Rough figures, taken from calculations and perturbed at random

Al2O3, interstitial Cu in the +2 charge state, corundum, unpaired electrons: 1 by approximate r2SCAN -> rate-limiting migration barrier (in all three dimensions) 2.15 eV
HfO2 (Pca21), Ti on Hf's site next to Zr on Hf's site by approximate HSE06 (remark: the host may rearrange around Ti_Hf(+2)) -> binding energy evaluated at the host's own trapped hole's level 0.04 eV